Machine-learning estimates for real and hypothetical materials (not calculations).

ML-HSE06 run on In2WO4 [P-3m1] finished: high-frequency dielectric constant = 4.55